interface of GaAs0.9375Sb0.0625 with ZnSe0.8125Te0.1875, pseudomorphic on GaAs(001) by ML-HSE06 + SOC (remark: this method failed a lab check) => valence-band offset (first layer minus the second layer) 0.66 eV
GeFe4Te7 in P-3m1, (10-12) surface by ML-r2SCAN+D4 => surface energy γ 0.27 J/m2
monolayer GeSe on Co(0001) by ML-r2SCAN+rVV10 => unrelaxed interfacial cleavage energy 2.50 J/m2
K4UPu3S8 in R-3m by ML-r2SCAN+rVV10 => estimated electronic band gap 0.00 eV
ScPd3 on InGaAs2(110) by ML-r2SCAN meta-GGA => interfacial energy γ 0.40 J/m2
Cr5MnSi2 in P-4m2 by ML-r2SCAN meta-GGA => formation energy -0.17 eV/atom
1L-MoSi2N4 contacted by IrTe2 by ML-r2SCAN+rVV10 => unrelaxed interfacial cleavage energy 0.29 J/m2
HoAgS2 in P41212 by ML-r2SCAN+rVV10 => K0 71 GPa
Nb3Sn (110) [Pm-3n]/ZnS (110) [F-43m] by ML-r2SCAN+rVV10 with HSE06 band edges (remark: this method failed a lab check) => n-type barrier height 1.25 eV
Ga2Se5 in C2/m by an ML model of an optimally tuned hybrid with spin-orbit coupling => estimated electronic band gap 1.91 eV
Hg6SnS8 in Fm-3m by ML-HSE06 hybrid DFT => estimated electronic band gap 0.30 eV
AuSb4(110) surface in Fddd by ML-r2SCAN+rVV10 => work function 4.47 eV
interface of AgNbO3 with LaGa0.5Sc0.5O3, pseudomorphic on BiScO3(001) by an ML model of a dielectric-dependent hybrid + SOC (remark: this method failed a lab check) => valence-band offset (first layer minus the second layer) 0.90 eV
Pna21 ZnSiN2(010) on P-4m2 CdZnTe2(112) [zincblende (110)] by ML-r2SCAN+rVV10 with HSE06 band edges => valence-band offset (film minus the substrate) -1.79 eV
interface of CaZrO3 with LaAl0.75Sc0.25O3, pseudomorphic on NaTaO3(001) by an ML model of a dielectric-dependent hybrid + SOC (remark: this method failed a lab check) => conduction-band offset (second layer minus the first layer) 0.23 eV
Rb3Ca2I2Br5 in I4/mmm by ML-r2SCAN+rVV10 => estimated electronic band gap 4.62 eV